Estimated by a model fitted to DFT

- P63/mmc Ti2GaN(0001) on Fm-3m Rb2Te(111): ML-predicted r2SCAN+rVV10 (remark: this method failed a lab check: work of separation) work of separation 1 J/m²
- I41/amd Sn(110) on P6/mmm TiB2(10-11): ML-predicted r2SCAN+rVV10 work of separation 1.99 J/m²
- Pm-3m YAg (110)/Pm-3m trinickel silicide (110) stack: ML-predicted r2SCAN+rVV10 work of separation 4.15 J/m²
- Cmcm YGe (010)/Pnma SRO (100) stack: ML-predicted r2SCAN+rVV10 work of separation 2.61 J/m²